# Machine-learning estimates for possibly hypothetical materials

monoclinic PbMgP [Cm]; ML-r²SCAN; shear modulus of elasticity: 18.9 GPa
Hf2Sn2TePt [P-1]; ML-r²SCAN; shear modulus of elasticity: 40.1 GPa
monoclinic Ti5CuBiP2 [Pc]; ML-r2SCAN+rVV10; shear modulus of elasticity: 76 GPa
tetragonal Al10MoOsPd4Pt4 [P4/mmm]; ML-r²SCAN; shear modulus of elasticity: 72 GPa
monoclinic Ca3Zr6Zn2Pd7 [P21/m]; ML-r²SCAN; shear modulus of elasticity: 27.3 GPa
monoclinic Cu6Ag5Au9O10 [P21/c]; ML-r2SCAN+rVV10; shear modulus of elasticity: 16.5 GPa
cubic ScBaPtZn [F-43m]; ML-r²SCAN; shear modulus of elasticity: 17.6 GPa
monoclinic K4Rb2Np3U3S18 [C2]; ML-r²SCAN; shear modulus of elasticity: 13.9 GPa